ML estimates for known or invented materials (not first-principles results):

ML-r2SCAN run on xenotime-type dysprosium orthoarsenate finished: ionic permittivity = 5.9
ML-r2SCAN with HSE06's shift run on amorphous 84.8SnO2·14.1GeO2·1Ga2O3 (remark: a learned potential made the glass; this method failed a lab check) finished: refractive index at 633 nm = 2.049